Properties predicted by machine learning (not first-principles results).

When a Sn substitutional on Sb (Sn_Sb) in SbAsO3 (P21/c) is calculated with ML-DFT-HSE06 (remark: further charges may be stable), the transition level above valence band (+1/0) is 1.16 eV.

When a native Te interstitial (Te_i) in BaAl2Te4 (P4/nbm) is calculated with ML-DFT-HSE06 (remark: further charges may be stable), the transition level above valence band (+1/0) is 0.91 eV.

When interstitial H (H_i) in W3Te2Se4 (P-6m2) is calculated with ML-r2SCAN+rVV10 with HSE06 band edges (remark: further charges may be stable), the transition level above valence band (+1/0) is 1.05 eV.

We ran ML-DD-RSH-CAM on a native O interstitial (O_i) in aluminium phosphate (P3121) (remark: further charges may be stable) and found that its transition level above valence band (+1/0) is 3.37 eV.

When a Br substitutional on O (Br_O) in Ba4Ta2O9 (P63/m) is calculated with ML-DD-RSH-CAM (remark: further charges may be stable), the transition level above valence band (+1/0) is 5.51 eV.

When a F substitutional on S (F_S) in Ba3Sb2S7 (C2/c) is calculated with ML-DFT-HSE06 (remark: further charges may be stable), the transition level above valence band (+1/0) is 1.38 eV.

When a Na-on-S antisite (Na_S) in sodium hexathiohypodiphosphate (C2/m) is calculated with ML-DFT-HSE06 (remark: further charges may be stable), the transition level above valence band (+1/0) is 2.15 eV.

We ran ML-DD-RSH-CAM on Zr on La's site in LaZn3As3 (R-3) (remark: further charges may be stable) and found that its transition level above valence band (+1/0) is 0.66 eV.